Rough figures, taken from calculations and perturbed at random.

The value we adopt for the approximate DFT-HSE06 metastable Ec − ε(−/0) of the Ge-F pair (Ge_Al–F_O) in alpha-aluminum(III) oxide is about 0.66 eV.
Turning to an interfacial Se_Ge or Se_Si defect in the Ge/Si(001) heterostructure (1.69×10¹⁴ per cm²), the approximate DFT-r2SCAN interface segregation energy E_seg with respect to bulk Ge amounts to about 0.0 eV.
For a system consisting of O on N's site next to a vacancy of Al in wurtzite AlN (P63mc) (remark: v_Al can rearrange into a lower defect), the approximate PBE0 complex binding energy for (O_N-V_Al)^2- formed from O_N^+ + V_Al^3- (energy cost of separating the pair) is about 3.23 eV.
The approximate DFT-r2SCAN partitioning energy (bulk In0.5Al0.5As minus bulk InP) for Ge_Al or Ge_In at the In0.5Al0.5As/InP(001) interface (1.43×10¹⁴ per cm²) is about -0.14 eV.
For the O-F pair (O_N–F_N) in gallium mononitride, approximate DFT-HSE06 gives the metastable Ec − ε(+/2+) as about 1.75 eV.
Next is C49-TiSi2 in contact with F-terminated diamond (001) (remark: this method failed its lab check), where approximate r2SCAN with HSE06 band edges puts the p-type Schottky barrier at 4.57 eV.
Approximate r2SCAN+rVV10 with HSE06 band edges puts the hole barrier from CdTe into GaN for the CdTe (110) [F-43m]/GaN (110) [F-43m] interface at about 0.38 eV.
The hole barrier from AlN into SrO obtained with approximate r2SCAN+rVV10 with HSE06 band edges for the AlN (11-20) [P6_3mc]/SrO (100) [Fm-3m] interface is 3.02 eV.
With exchange and correlation described by approximate DFT-HSE06, the ε(3−/2−) − Ev for Li on Al's site next to Li on Al's site in wurtzite AlN (P63mc) (remark: Li_Al–Li_Al can rearrange into a lower defect) is about 2.73 eV.
For substitutional Be on Ge or Si sites at the Si0.5Ge0.5/Si(111) interface (1.95×10¹⁴ per cm²) (remark: the alloy is an ordered stand-in), we find the approximate DFT-r2SCAN E(Si site, 3rd atomic layer of Si) − E(main interface site) to be 0.58 eV.
Based on approximate DFT-HSE06, the Ec − ε(0/+) for B on Si's site next to P on Si's site in Si2N2O (Cmc21) is estimated at 6.44 eV.
The approximate DFT-HSE06 value of the partitioning energy (bulk In0.25Ga0.75N minus bulk GaN) for B_Ga or B_In at the In0.25Ga0.75N/GaN(0001) interface (2.85×10¹⁴ per cm²) is about -0.53 eV.
The approximate DFT-HSE06 E_seg (relative to bulk Si0.75Ge0.25) for Mg substituting for Ge or Si at the Si/Si0.75Ge0.25(001) interface (1.66×10¹⁴ per cm²) (remark: the alloy is an ordered stand-in) is about 0.0 eV.
For He diffusing interstitially in monoclinic indium gallium zinc oxide (P2/m, ordered crystalline, net charge 0), the approximate DFT-HSE06 migration energy along [0 1 0] is about 1.37 eV.
